Surrogate-model predictions for materials that may not exist (not first-principles results).

Q: What does ML-BEEF-vdW, on RPBE's structures give for a (110) slab of Au2TiAl (space group Fm-3m, no. 225)?
A: The CO adsorption energy (BEEF-vdW) is -1.39 eV.

Task: estimate the ML-r²SCAN result for amorphous silicon lanthanum titanium oxynitride (La/(Si+La+Ti) = 0.22, Ti/(Si+La+Ti) = 0.09, N/(N+O) = 0.31) (remark: a learned potential made the glass).
Answer: per-atom formation energy -2.49 eV atom⁻¹

Task: estimate the ML-r²SCAN with HSE06 band edges result for TaPd2 on top of CdSe(000-1) (remark: this method failed a lab check).
Answer: Schottky barrier to the conduction band 0.22 eV

Q: What does ML-r²SCAN give for CrPt3 on BeTe(001)?
A: The interfacial energy γ is 0.66 J/m2.

Task: estimate the ML-r²SCAN result for Sc4TaN5 (space group I4, no. 79).
Answer: bulk modulus B0 235 GPa

Task: estimate the ML-HSE06+SOC result for GaSb/In0.375Al0.625As0.6875Sb0.3125, coherently strained to (001)-oriented Ge0.9Sn0.1 (remark: this method failed a lab check).
Answer: band offset VBM(GaSb) − VBM(In0.375Al0.625As0.6875Sb0.3125) 0.79 eV

Q: What does ML-DD-RSH-CAM give for Np on Te's site in RbZnNpTe3 (space group Cmcm) (remark: further charges may be stable)?
A: The (0/1+) charge transition level above the VBM is 0.90 eV.

Task: estimate the ML-r²SCAN+rVV10 result for IrOCl (space group P3m1).
Answer: hole mass 1.62 mₑ